Q: What does ML-r2SCAN with HSE06's shift give for amorphous Ti51Al49 oxynitride with 50% N (remark: a learned potential made the glass; this method failed a lab check)?
A: The estimated optical band gap E_g from the Tauc plot is 3.22 eV.

Q: What does ML-r²SCAN give for Sc5Si3 on 3C-SiC(110)?
A: The areal energy density of the interface is 1.81 J m⁻².

Q: What does ML-DD-RSH-CAM give for Sm_Sr in SrSiO3 in C2/c (remark: further charges may be stable; 4f levels left out)?
A: The (0/+1) thermodynamic transition level above the valence band edge is 7.49 eV.

Task: estimate the ML-r²SCAN result for a (21-1)-oriented Si15Ge5N16O16 surface in P2.
Answer: IP 6.42 eV

Q: What does ML-RPBE give for a (10-11)-oriented ReB3 surface in R-3m?
A: The E_ad of N using RPBE is -0.42 eV.

Q: What does ML-HSE06 give for BaB2C2 in Pbam?
A: The estimated electronic band gap is 0.43 eV.

Task: estimate the ML-r²SCAN result for Sr4Ca2La3Ag19Ir in Pmn21.
Answer: estimated electronic band gap 0.00 eV

Task: estimate the ML-r2SCAN+rVV10 result for a (110)-oriented Na4Li2Hf3Hg2Te9Se8 surface in I-42m.
Answer: IP 4.93 eV

Q: What does ML-r²SCAN give for MgSc2Nb3N6 in C2/m?
A: The plasma frequency is 3.64 eV.

Q: What does ML-HSE06 give for LaBeAs2 in P4/nmm?
A: The estimated electronic band gap is 0.00 eV.

Q: What does ML-r2SCAN+rVV10 give for NaKGeSe3 in P-1?
A: The hole effective mass is 1.91 mₑ.

Q: What does ML-HSE06 + SOC give for GaAs0.125Sb0.875/MgS0.625Se0.0625Te0.3125 on In0.125Ga0.875As(001) (remark: this method failed a lab check)?
A: The CBO (second layer − the first layer) is 0.23 eV.

Task: estimate the ML-r²SCAN result for SiGeYON glass (31.46 at.% Si, 5.69 at.% Ge, 0.76 at.% Y, 35.39 at.% O and 26.7 at.% N) (remark: a learned potential made the glass).
Answer: static relative permittivity 6.49

Task: estimate the ML-HSE06 result for Ba_Sn in BaSnO3 in I4/mcm (remark: further charges may be stable).
Answer: acceptor ionization energy (−1/0) 0.67 eV

Q: What does ML-r2SCAN+rVV10 with HSE06 band edges give for P63/mmc Cr2AlC(10-10) on P-4m2 InGaP2(100) [zincblende (110)] (remark: this method failed a lab check)?
A: The n-type barrier height is 0.70 eV.

Q: What does ML-r2SCAN+rVV10 give for RuAl(110) on ZrSiO4(100) (zircon structure) (remark: this method failed a lab check)?
A: The work of separation is 1.09 J m⁻².

Task: estimate the ML-HSE06 result for Sr7Al3Ga4Ag6As6Pd3 in I4/mmm.
Answer: estimated electronic band gap 0.00 eV

Q: What does ML-r²SCAN give for LaPtNbO6 in P-1?
A: The electron effective mass is 2.42 mₑ.

Q: What does ML-r2SCAN+U give for Cs2KPd3F12 in C2/c?
A: The bulk elastic modulus is 33.0 GPa.

Q: What does ML-r2SCAN+rVV10 give for a CoAl (110)/SiO2 (101) (α-cristobalite type) stack (remark: this method failed a lab check)?
A: The work of separation is 0.22 J m⁻².

Task: estimate the ML-r²SCAN result for La31Zr in Pm-3m.
Answer: estimated electronic band gap 0.00 eV

Task: estimate the ML-r²SCAN result for a GaTa/a-HfO2 gate stack (remark: a learned potential made the glass).
Answer: rigid work of separation 1.21 J m⁻²

Q: What does ML-r2SCAN+rVV10 give for Cs2KSbBr6 in Fm-3m?
A: The electron effective mass is 0.63 mₑ.

Task: estimate the ML-r2SCAN+rVV10 with HSE06 band edges result for a P6/mmm TaB2 (10-11)/Fm-3m CaF2 (111) stack, coincidence cell 2 (remark: this method failed a lab check).
Answer: n-type barrier height 3.22 eV